1. CsCl-type NdMg: ML-r²SCAN Young's modulus 54 GPa
2. FeCoGe₂Sb₄ in #123: ML-GGA-PBEsol Young's modulus 123 GPa
3. a-B-H (18 at.% H, balance B, mass density 1.988 g cm⁻³): ML-r2SCAN+rVV10 (remark: a learned potential made the glass) mean bond length 1.778 Å
4. SnCoSi in #194: ML-r²SCAN largest atomic moment 0.47 μB
5. Hf₂CoIr₂CuGa₂ in #115: ML-r²SCAN largest spin moment within a sphere 1.60 μB
6. RbTlHgB9Se9 in P-1: ML-r²SCAN estimated band gap with spin-orbit coupling 1.86 eV
7. tetragonal ThOS(001)/tetragonal SnO₂(100) heterostructure: ML-r2SCAN+rVV10 with HSE06 band edges conduction offset (film less substrate) 0.99 eV
8. Y₂CdMnO₆ in #14: ML-r2SCAN+U Curie Weiss temperature 11 K